crystal & space group & method & 33 component of the elastic stiffness tensor in Voigt notation [GPa] \\
\hline
Mg$_2$Ti$_3$Nb$_2$Cu$_6$Ge$_4$ & P1, No. 1 & ML-DFT-r2SCAN & 227 \\
Sr$_2$ZnSnO$_6$ & P4/mmm, No. 123 & ML-r2SCAN+U & 237 \\
AlHfIn$_3$ & Cmcm, No. 63 & ML-DFT-r2SCAN & 138 \\
Fe$_9$PtSc$_2$ & P4/mmm, No. 123 & ML-DFT-r2SCAN & 210 \\
Ba$_2$Au$_3$Zn$_4$In & P$\bar{4}$, No. 81 & ML-DFT-r2SCAN & 77 \\
PbCoS$_3$ & P2$_1$/c, No. 14 & ML-DFT-r2SCAN & 68 \\
Li$_2$TiCl$_3$F$_3$ & P6$_3$, No. 173 & ML-DFT-r2SCAN & 47 \\
Al$_{24}$V$_7$Ga & I4/mmm, No. 139 & ML-DFT-r2SCAN & 222 \\
SrNaP & P-6m2 & ML-DFT-r2SCAN & 77 \\
PdPtS$_2$ & I$\bar{4}$, No. 82 & ML-DFT-r2SCAN & 213 \\
Er$_2$PtS$_4$ & Imma, No. 74 & ML-DFT-r2SCAN & 113 \\
Ca3Mg4Zn4 & Immm & ML-DFT-r2SCAN & 70 \\